Estimates only: a machine-learned model predicted what each named method would give, and no value below is a calculation or measurement. Some random noise has been added.

Going by estimated HSE06, the binding energy (neutral pair relative to its separate neutral parts, positive if bound) for substitutional Br on the P site and the Hf interstitial on neighbouring sites in GaP should be -0.06 eV.
The estimated HSE06 number for the pair binding energy (energy of the isolated neutral defects minus that of the neutral pair) of the Nb_Te substitutional defect paired with an adsorbed Na atom at nearest-neighbour distance in monolayer MoTe2 is 1.40 eV.
With exchange and correlation described by estimated HSE06, the defect-defect binding energy for a defect pair in Al2O3 (R-3c) with an interstitial Sc atom next to one Ag atom in place of a host Al atom (remark: all defects neutral) is 8.4 eV.
The estimated HSE06 prediction for the binding energy (separated minus paired, all defects neutral) of Nb on the Hf sublattice and an empty Hf lattice site on neighbouring sites in monoclinic HfO2 is 4.29 eV.
When the first-neighbour pair formed by one Cl atom in an interstitial position and the Si_O substitutional defect in SnO2 (remark: all defects neutral) is treated with estimated HSE06, the defect-defect binding energy is about 2.8 eV.
In the estimated HSE06 description of an extra Na atom between lattice sites directly beside one Mg atom in place of a host Hf atom in monoclinic HfO2 (remark: all defects neutral), the defect-defect binding energy is 5.6 eV.
The short answer is that the estimated HSE06 neutral-state binding energy for the first-neighbour pair formed by the Ta_Si substitutional defect and N occupying one O site in zircon, ZrSiO4 is 3.95 eV.
When the nearest-neighbour configuration of the P-on-Te substitution and a single Cd atom replacing Zn in ZnTe (F-43m) is treated with estimated HSE06, the pair binding strength (energy by which the neutral pair lies below its separate neutral constituents) is 0.4 eV.
Estimated HSE06 puts the complex binding energy (sum of the two neutral formation energies minus that of the neutral pair) for substitutional Mg on the Ga site and Ti occupying one Ga site side by side in zinc-blende GaP at 2.2 eV.
What does estimated HSE06 give for the pair dissociation energy (energy needed to split the neutral pair into isolated neutral defects) of one As atom in place of a host N atom next to Ba substituting for B in bulk hexagonal BN? 1.8 eV.
We consider O on the S sublattice and substitutional In on the Mo site on neighbouring sites in monolayer MoS2, for which the estimated HSE06 neutral complex binding energy is 0.80 eV.
Density functional theory with estimated HSE06 puts the defect binding energy (pair and separate parts all uncharged, positive means bound) for substitutional Al on the Mo site adjacent to an adsorbed vanadium atom in monolayer MoS2 at 2.3 eV.
